Crystal; Space group; Theory; Estimated min. direct gap [eV]
MgAu₂O₄; Fddd; ML-r2SCAN meta-GGA; 1.66
CdAlGeAs₃; I4̄; ML-r²SCAN+rVV10; 0.80